Surrogate-model predictions

At the ML-estimated HSE06 level, a complex of O substituting for Hf and substitutional P on the Hf sublattice in polar orthorhombic HfO2 shows a binding energy when E_F lies at the conduction band's bottom of -0.14 eV.

According to ML-estimated r2SCAN, O on Si moving with a neighbouring V_Si carrying total charge 0 in SiC (3C) has a hopping barrier for long-range diffusion of 6.41 eV.

According to ML-estimated HSE06, the nearest-neighbour pair of the P_N substitutional defect and a single La atom replacing Ga in wurtzite GaN [P63mc] has a pair binding energy (La_Ga(+1) + P_N(+1) + 2 h⁺ → La_Ga–P_N(+4)) of 0.77 eV.